A machine-learned model estimated all of the following values to approximate the stated functional; they are not calculations or measurements. Some random noise has been added.

Turning to an overlayer of Ca(111) on TiSi(210) (FeB structure) with 0.73 ML of Cl at the buried interface (remark: this method has passed no lab check, and failed one on pairs that react), the ML-r2SCAN+rVV10 interfacial work of separation (both surfaces relaxed, impurity retained by the one that binds it more strongly) amounts to 1.5 J/m2.
Within the ML-r2SCAN+rVV10 approximation, the relaxed film-substrate work of separation for the Cu(111)/MnP-type NiGe(111) boundary decorated with an amount of H equivalent to 1/2 ML (remark: this method has passed no lab check, and failed one on pairs that react) takes the value 1.3 J/m².
Using ML-r2SCAN+rVV10, we find that the relaxed adhesion energy (work per area to split the interface, minimized over which surface keeps the impurity) for the Tl(0001)/rhombohedral MoB2-type MoB2(01-12) interface with N at an areal density of 13.1 nm^-2 (remark: this method has passed no lab check, and failed one on pairs that react) is about 1.1 J/m².
Based on ML-r2SCAN, the film-substrate work of separation (including relaxation, with the impurity remaining on the surface where it is more stable) for an overlayer of Ti(0001) on ScN(001) (rock salt structure) with C at an areal density of 8.9 nm^-2 at the buried interface (remark: not checked against measurements) is estimated at about 2.1 J/m².
For the interface between CuZn(110) and Sr2TiO4(001) (K2NiF4 structure) containing N at a coverage of 3/4 ML (remark: not checked against measurements), the relaxed work of separation at the ML-r2SCAN level of theory is about 0.0 J/m².
